# Neural-network predictions for known or invented materials

When NiZnF6 (P-1, triclinic) is calculated with ML-PBEsol+U, the high-frequency dielectric constant is 4.21.

We ran ML-r²SCAN on BiIn31O48 (R3, rhombohedral) and found that its ion-clamped dielectric constant (r²SCAN) is 4.58.